Estimated by a model fitted to DFT

trigonal TiTe$_{2}$(0001) on top of rhombohedral Bi$_{2}$Te$_{2}$S(0001) by ML-predicted r2SCAN+rVV10 (remark: this method failed a lab check: work of separation) => work of separation 0.24 J/m^2
P63/mmc Tc(0001) on I-43d Y2C3(110) by ML-predicted r2SCAN+rVV10 => work of separation 2.73 J/m^2
orthorhombic Sr$_{2}$PdO$_{3}$(001) on top of cubic CdS(110) by ML-predicted r2SCAN+rVV10 => work of separation 0.73 J/m^2
cubic LaPd$_{3}$(100) on top of hexagonal Hf(0001) by ML-predicted r2SCAN+rVV10 => work of separation 4.62 J/m^2
antifluorite-type Na$_{2}$O(111)/Ce(111) interface by ML-predicted r2SCAN+rVV10 (remark: this method failed a lab check: a work of adhesion's change between two substrates) => work of separation 0.98 J/m^2
Pm-3m ScAl3(110) on P4/mmm TiAlN2(110) [rock salt (100)] by ML-predicted r2SCAN+rVV10 => work of separation 1.41 J/m^2
orthorhombic LaGaO$_{3}$(100) on top of orthorhombic PrScO$_{3}$(100) by ML-predicted r2SCAN+rVV10 => work of separation 3 J/m^2
R-3m B13C2(0001) on P-3m1 HfSe2(0001) by ML-predicted r2SCAN+rVV10 (remark: this method failed a lab check: work of separation) => work of separation 0.74 J/m^2